β-Ga<sub>1.5</sub>In<sub>0.5</sub>O<sub>3</sub>/β-Ga<sub>1.5</sub>Al<sub>0.5</sub>O<sub>3</sub> interface, strained to β-Ga<sub>2</sub>O<sub>3</sub> (001); an ML model of a dielectric-dependent hybrid with spin–orbit coupling (remark: this method failed a lab check); VBO (first layer − the second layer): 0.10 eV
CuPd(110) on Si2N2O(110) (sinoite structure); ML-r2SCAN+rVV10 with HSE06 band edges; Schottky barrier to the conduction band: 4.46 eV
AlN (10-10) with a Th (100) overlayer; ML-r2SCAN+rVV10 with HSE06 band edges (remark: this method failed a lab check); Schottky barrier to the conduction band: 2.41 eV
1L-WSSe (S side down) supported on AuIn<sub>2</sub> (111); ML-r2SCAN+rVV10; work per unit area to rigidly separate the interface: 0.42 J/m^2
Al7Cu3Ru3Pt5 (space group P1); ML-r²SCAN; plasma energy: 3.35 eV
Ag2S (space group Pn-3m); ML-r²SCAN; optical permittivity ε<sub>opt</sub>: 5.48
Ge<sub>0.40625</sub>Si<sub>0.59375</sub>/Ge<sub>0.3125</sub>Si<sub>0.6875</sub> interface, strained to Si (001); ML-HSE06 with spin–orbit coupling (remark: this method failed a lab check); CBO (second layer − the first layer): -0.04 eV
Pm-3m VIr3(111) on Fm-3m NaCl(100); ML-r2SCAN+rVV10 with HSE06 band edges (remark: this method failed a lab check); Schottky barrier to the conduction band: 2.61 eV